compound	theory	remark	formation energy [eV/atom]
amorphous Si–Mg–O (29.6 at.% Si, 5.6 at.% Mg and 64.8 at.% O)	ML-DFT-r2SCAN	a learned potential made the glass	-2.91
amorphous GeSbTeSe (atomic ratio Ge:Sb:Te:Se = 17:4:65:14)	ML-r²SCAN+D3	a learned potential made the glass	0.03
amorphous SiAsSbSe (atomic ratio Si:As:Sb:Se = 10:11:32:47)	ML-r²SCAN+D3	a learned potential made the glass	-0.16
amorphous Si72Al23Y5 oxynitride with 32% N	ML-DFT-r2SCAN	a learned potential made the glass	-2.32
amorphous Al–Si–Ti–O (22.2 at.% Al, 12.2 at.% Si, 2.6 at.% Ti and 63 at.% O)	ML-DFT-r2SCAN	a learned potential made the glass	-3.05
amorphous Si–Al–Y–O (23.9 at.% Si, 6.7 at.% Al, 4.6 at.% Y and 64.8 at.% O)	ML-DFT-r2SCAN	a learned potential made the glass	-3.06
amorphous Sb17Si5Se78	ML-r²SCAN+D3	a learned potential made the glass	-0.08
amorphous Si87Sc8Al5 oxynitride with 40% N	ML-DFT-r2SCAN	a learned potential made the glass	-2.14
amorphous Al–Si–Y–O–N (29.4 at.% Al, 7.7 at.% Si, 5.5 at.% Y, 36.7 at.% O and 20.7 at.% N)	ML-DFT-r2SCAN	a learned potential made the glass	-2.45
amorphous La–Si–Al–O–N (15.9 at.% La, 15.1 at.% Si, 7.7 at.% Al, 52.7 at.% O and 8.6 at.% N)	ML-DFT-r2SCAN	a learned potential made the glass	-3.05
amorphous Si82Mg18 oxynitride with 28% N	ML-DFT-r2SCAN	a learned potential made the glass	-2.31
amorphous Mg–Al–O–N (30.1 at.% Mg, 19.3 at.% Al, 33.9 at.% O and 16.7 at.% N)	ML-DFT-r2SCAN	a learned potential made the glass	-2.22
amorphous Ga–Sc–O (37.6 at.% Ga, 2.4 at.% Sc and 60 at.% O)	ML-DFT-r2SCAN	a learned potential made the glass	-2.31
amorphous Si59Rh19Ta16Ti6 oxynitride with 28% N	ML-DFT-r2SCAN	a learned potential made the glass	-2.21
amorphous Sr–Si–Mg–O–N (19.7 at.% Sr, 16.9 at.% Si, 10.3 at.% Mg, 31.9 at.% O and 21.3 at.% N)	ML-DFT-r2SCAN	a learned potential made the glass	-2.23
amorphous Si62Al29Ti9 oxynitride with 35% N	ML-DFT-r2SCAN	a learned potential made the glass	-2.26
amorphous Ge–Ta–Ti–O (16.3 at.% Ge, 12.2 at.% Ta, 2.8 at.% Ti and 68.7 at.% O)	ML-DFT-r2SCAN	a learned potential made the glass	-2.52
amorphous GaGeAsTe (atomic ratio Ga:Ge:As:Te = 6:6:50:38)	ML-r²SCAN+D3	a learned potential made the glass	0.05
amorphous As89Sc11 oxynitride with 23% N	ML-DFT-r2SCAN	a learned potential made the glass	-1.62
amorphous Sb7Si6Te70Se17	ML-r²SCAN+D3	a learned potential made the glass	0.03
amorphous Si–La–O–N (20.3 at.% Si, 19.5 at.% La, 40.3 at.% O and 19.8 at.% N)	ML-DFT-r2SCAN	a learned potential made the glass	-2.69
amorphous Sc–Ge–O–N (20.6 at.% Sc, 18.2 at.% Ge, 49 at.% O and 12.2 at.% N)	ML-DFT-r2SCAN	a learned potential made the glass	-2.47
amorphous Si49Y37Ta14 oxide	ML-DFT-r2SCAN	a learned potential made the glass	-3.25
amorphous Si46Al42Ti12 oxide	ML-DFT-r2SCAN	a learned potential made the glass	-3.01